Estimated by a model fitted to DFT

[ML-predicted HSE06] wurtzite GaN, interstitial F next to interstitial Fe (remark: shallow levels aren't counted): +2/+1 level, VBM-referenced = 0.48 eV
[ML-predicted HSE06] monoclinic HfO2, Fe_i defect as a nearest neighbour of an interstitial N atom (remark: shallow levels aren't counted): +3/+2 thermodynamic level (from VBM) = 1.83 eV